* film of Mg2NF(001) [I4_1/amd] on Al2O3(01-12) [R-3c], fit 2: ML-r2SCAN+rVV10 (remark: this method failed a lab check) ideal work of separation 1.91 J/m2
* Im-3m Na(110) on P-1 In4Sn3O12(001): ML-r2SCAN+rVV10 (remark: this method failed a lab check) ideal work of separation 2.01 J/m2
* film of TbMg(110) [Pm-3m] on Nb2B3(010) [Cmcm]: ML-r2SCAN+rVV10 (remark: this method failed a lab check) ideal work of separation 3.09 J/m2
* Pm-3m Ni3Si(111) on P63/mmc C(0001): ML-r2SCAN+rVV10 (remark: this method failed a lab check) ideal work of separation 0.49 J/m2